Machine-learning estimates, not calculations

ML-estimated r2SCAN+rVV10 gives Sc(0001) on MgB-ended MgB2(10−14) (aluminium diboride structure) (remark: this method has passed no lab check, and failed one on pairs that react) a work of separation of 3.2 J/m².
ML-estimated r2SCAN+rVV10 predicts that SnSe(100) (Pnma) with a hexagonal PdTe(0001) overlayer (remark: this method failed a lab check: work of separation) has a work of separation of 1 J/m².
ML-estimated r2SCAN+rVV10 gives δ-Ni2Si(001) with a hexagonal Ru(10-11) overlayer a work of separation of 4.4 J/m².
ML-estimated r2SCAN+rVV10 predicts that cubic CdSe(110) with an orthorhombic Sc2Se3(001) overlayer has a work of separation of 0.5 J/m².
ML-estimated r2SCAN+rVV10 predicts that Pm-3m NdCd(100) on P21/c Co2Al9(001) has a work of separation of 2.8 J/m².
ML-estimated r2SCAN+rVV10 gives hexagonal CrSb(10-10) with a trigonal Co2AlSi2(0001) overlayer a work of separation of 1.8 J/m².
ML-estimated r2SCAN+rVV10 predicts that bcc Cr(100) with a hexagonal PdTe(10-10) overlayer has a work of separation of 2.5 J/m².
ML-estimated r2SCAN+rVV10 predicts that Pm-3m NdB6(111) on Pm-3m ScAl3(110) has a work of separation of 1.8 J/m².
ML-estimated r2SCAN+rVV10 gives TiO2(101) (P42/mnm) with a tetragonal FePt(101) overlayer (remark: this method failed a lab check: work of separation) a work of separation of 1.7 J/m².
ML-estimated r2SCAN+rVV10 predicts that cubic GaSb(100) with a cubic GeTe(100) overlayer has a work of separation of 0.8 J/m².
ML-estimated r2SCAN+rVV10 gives palmierite-type Ba3V2O8(0001) with a cubic MgRh2O4(111) overlayer a work of separation of 2 J/m².
ML-estimated r2SCAN+rVV10 predicts that P-3m1 MgO2H2(0001) on P63/mmc Li3P(0001) has a work of separation of 0.6 J/m².